| formula | symmetry | case | theory | κ-weighted median phonon relaxation time [ps] |
|---|---|---|---|---|
| triclinic IrP3O9 | P-1 | 300 K | ML-r2SCAN | 15.6 |
| AgBiGeS4 | P65 | at 300 K | ML-r2SCAN | 17.1 |
| Mg2CuPtO6 | R3 | at 300 K | ML-r2SCAN+U | 13.3 |
| Zn3SSe2 | Cc | at 300 K | ML-r2SCAN+rVV10 | 79 |
| Ca2TiBe2Si3SnO14 | P-1 | at 300 K | ML-r2SCAN | 3.26 |
| tetragonal MgGa2GeN4 | I-42m | 300 K | ML-r2SCAN | 61 |
| tetragonal Cd2TeSe | P-4m2 | 300 K | ML-r2SCAN+rVV10 | 55 |
| monoclinic BaSP | Pm | 300 K | ML-r2SCAN | 9.5 |
| SrNb2O5 | Pmmn | at 300 K | ML-r2SCAN+U | 8.5 |
| triclinic SiSb4Se9S2 | P-1 | 300 K | ML-r2SCAN+rVV10 | 9.4 |
| trigonal Rb4Hf4SnO12 | P-3m1 | 300 K | ML-r2SCAN+U | 13.0 |
| triclinic Al3In2FeGe3Te13 | P-1 | 300 K | ML-r2SCAN | 21.1 |
| trigonal Sc2Cr3S12 | P321 | 300 K | ML-r2SCAN | 7.0 |
| CuPtPb2F12 | I4/mmm | at 300 K | ML-r2SCAN+U | 2.72 |
| orthorhombic AuCuO2 | Ccc2 | 300 K | ML-r2SCAN | 19.2 |
| triclinic NaSrAs3O9 | P-1 | 300 K | ML-r2SCAN | 5.1 |